A fitted model's guesses for real and hypothetical materials:

Fe(110) on a HfO2(001) (tetragonal zirconia type) substrate by ML-r²SCAN+rVV10 with HSE06 band edges => n-type barrier height 1.85 eV
W(110) on Sc2O3(110) (bixbyite structure) by ML-r²SCAN+rVV10 with HSE06 band edges => n-type barrier height 1.75 eV
Ir(001) on a SrO-terminated cubic perovskite-type SrTiO3(001) substrate by ML-r²SCAN+rVV10 with HSE06 band edges => n-type barrier height 1.02 eV
CoAl(110) on ZrO2(210) (polar orthorhombic hafnia structure) by ML-r²SCAN+rVV10 with HSE06 band edges => n-type barrier height 1.86 eV
Bi(0001) on ZrO2(001) (tetragonal zirconia structure) by ML-r²SCAN+rVV10 with HSE06 band edges => n-type barrier height 1.27 eV
Nb(110) on a scheelite-type LiYF4(101) substrate by ML-r²SCAN+rVV10 with HSE06 band edges => n-type barrier height 3.39 eV
Au(111) on CuAlO2(01−12) (delafossite structure) by ML-r²SCAN+rVV10 with HSE06 band edges => n-type barrier height 2.04 eV
Pd(111) on a Sr-terminated orthorhombic perovskite-type SrHfO3(101) substrate by ML-r²SCAN+rVV10 with HSE06 band edges => n-type barrier height 3.27 eV
In(101) on a Pb-terminated tetragonal perovskite-type PbTiO3(100) substrate by ML-r²SCAN+rVV10 with HSE06 band edges => n-type barrier height 1.08 eV
Zn(0001) on Ga2O3(0001) (corundum structure) by ML-r²SCAN+rVV10 with HSE06 band edges => n-type barrier height 1.34 eV
Na(110) on a rock salt-type CaO(001) substrate by ML-r²SCAN+rVV10 with HSE06 band edges => n-type barrier height 1.86 eV
Cr(110) on a BaO-terminated cubic perovskite-type BaTiO3(001) substrate by ML-r²SCAN+rVV10 with HSE06 band edges => n-type barrier height 0.37 eV